However they are worded, all statements below give machine-learned estimates of the named method's results, not calculations or measurements. Some random noise has been added.

The table lists the estimated r2SCAN work of separation (relaxed separated slabs minus the joined interface, per unit area, with the impurity on its preferred side) for a film of W(110) on orthorhombic perovskite-type CaZrO3(001) with Cl at an areal density of 6.5 nm^-2 at the interface (remark: not checked against measurements) as about 0.13 J/m2.
We report the estimated r2SCAN relaxed work of separation (cost per unit area of detaching the film, with the impurity on the more favourable face) for Cu(001)/N-ended tungsten carbide-type TaN(0001) with Cl at a dose of 6.7e14 cm^-2 between film and substrate (remark: not checked against measurements) as 0.1 J/m2.
The estimated HSE06 value of the binding energy (neutral pair relative to its separate neutral parts, positive if bound) for an extra Mo atom on the monolayer with one O atom in place of a host Se atom as its nearest neighbour in monolayer WSe2 is 0.3 eV.
Modelling the Fe(110)/O-ended delafossite-type PdCoO2(0001) junction incorporating Mn at a dose of 7.3e14 cm^-2 (remark: this method has passed no lab check, and failed one on pairs that react) with estimated r2SCAN+rVV10, one finds that the relaxed work of separation is 3.81 J/m2.
Going by estimated HSE06, the association energy (energy released on pairing, with all species neutral) for the nearest-neighbour configuration of an interstitial C atom and the Bi-on-Si substitution in SiGe, ordered as zinc blende (the real alloy is random) should be about 0.7 eV.
The estimated HSE06 prediction for the binding energy (separated minus paired, all defects neutral) of a defect pair in MgO with the V_Mg defect next to Y at a site normally held by Mg is 5.0 eV.
For one N atom in an interstitial position at the interface between TiN and Ge(110) (remark: an idealized interface), estimated r2SCAN gives the segregation energy per atom (most stable interface position minus a position inside the semiconductor) as about -3.10 eV.
